compound	symmetry	case	method	remark	result
Na₅InTe₃	Pm, No. 6	-	ML-r2SCAN+rVV10	-	G 10 GPa
Sc₂Ni₃Si	P6₃/mmc, No. 194	(10-12) slab	an ML model of the study of adsorption in HSE06 (starting from r2SCAN's structures)	-	E_ads(S) from HSE06 -3.0 eV
RbZnP	P6₃/mmc, No. 194	(0001) slab	ML-r2SCAN meta-GGA	-	E_vac − E_VBM 1.2 eV
Ga	Fm-3m	dilute Y solute	ML-r2SCAN meta-GGA	-	impurity solution energy relative to its pure element -1.4 eV
MgLa/AlGaN₂(0001) Schottky contact	-	-	ML-r2SCAN meta-GGA	-	interface energy per unit area 0.0 J m-2
YAl₃C₃	P4₁22, No. 91	(110) slab, from the bulk band edges	ML-HSE06 hybrid DFT	-	E_vac − E_VBM 4.0 eV
Te₂O₃Cl₂	P-1, No. 2	-	ML-r2SCAN+rVV10	-	effective mass of electrons 0.9 m_e
Ir(111) on B-ended MgB2(0001) (aluminium diboride structure)	-	-	ML-r2SCAN+rVV10	this method failed a lab check	reversible work per unit area to separate the interface into two free surfaces 5.0 J m-2